Machine-learned estimates follow: all values approximate what the named method would give, and none is a calculation or measurement. Some random noise has been added.

We consider Ga on Cu's site next to H on O's site in Cu2O (Pn-3m), for which the ML-estimated HSE06 E_bind for neutral pair from neutral constituents (positive = bound) is 1.3 eV.
For the neutral-state binding energy of one Fe atom adsorbed on the sheet in the first coordination shell of an adsorbed Ta atom in ML WSe2, ML-estimated HSE06 yields 0.6 eV.
In ML-estimated HSE06, the binding energy E_b (energy released on pairing) for neutral pair from neutral constituents associated with the (B_i–V_Ga) defect complex in monoclinic Ga2O3 is 8.5 eV.
For a system consisting of a single Bi atom replacing Mo and the Ag-on-Mo substitution in adjacent positions in the ML MoSe2 lattice, the ML-estimated HSE06 neutral binding energy (referenced to the two isolated neutral defects, positive if pairing is favoured) is 0.8 eV.
Entry for vanadium at an interstitial site next to substitutional carbon on the oxygen site in sinoite (Si₂N₂O): ML-estimated HSE06 binding energy (positive if they attract) (between neutral defects) = 6.24 eV.
We consider a substitutional Bi impurity at the Si site complexed with a substitutional Fe impurity at the Si site in β-Si3N4 (P63/m, No. 176), for which the ML-estimated HSE06 binding energy E_b for neutral defects (positive means attraction) is 5.18 eV.
For a defect pair of an interstitial N atom and an interstitial Ti atom (N_i–Ti_i) in hexagonal lanthana (P-3m1), the ML-estimated HSE06 binding energy (positive if they attract) (between neutral defects) is 5.2 eV.
Applied to a vanadium-for-Al substitution neighboring interstitial Ag in wurtzite AlN (P63mc, #186), ML-estimated HSE06 gives the binding energy (positive if they attract) (between neutral defects) as about 1.1 eV.
As for the carbon–lithium complex (C_As–Liᵢ) in B3 aluminium arsenide, the binding energy of the complex (positive = bound) for neutral defects with ML-estimated HSE06 comes out at 1.59 eV.
When substitutional Ge on the Ga site complexed with substitutional Si on the N site (GeGa–SiN) in alpha-gallium(III) nitride is treated with ML-estimated HSE06, the E_bind (energy cost of separating the pair) for neutral defects is 2.8 eV.
The ML-estimated HSE06 functional places the E_bind (energy released on pairing) for neutral pair from neutral constituents for Fe on Sr's site next to interstitial Pd in tetragonal SrTiO3 (I4/mcm) at 2.7 eV.
For hafnium at an interstitial site complexed with a substitutional phosphorus impurity at the oxygen site (Hf_i–P_O) in hexagonal lanthanum oxide, the ML-estimated HSE06 association energy (positive means attraction) for neutral pair from neutral constituents is 3.8 eV.
As for C on Sr's site next to C on Sr's site in tetragonal SrTiO3 (I4/mcm), the binding energy (positive if they attract) (between neutral defects) with ML-estimated HSE06 comes out at 0.7 eV.
In this work, the binding energy (positive if they attract) (between neutral defects) for a pair made of a phosphorus dopant on an oxygen site and the vanadium interstitial in B1 MgO at the ML-estimated HSE06 level is about 5.79 eV.
ML-estimated HSE06 predicts the pair binding strength (energy by which the neutral pair lies below its separate neutral constituents) for an extra Ni atom on the monolayer and one Pd atom adsorbed on the sheet side by side in ML WS2 to be 1.5 eV.
We report the ML-estimated HSE06 binding energy of the complex (positive means attraction) for neutral pair from neutral constituents for a defect pair of a hafnium interstitial defect and platinum at the cerium position in ceria (cerium(IV) oxide) (Fm-3m, #225) as 4.5 eV.
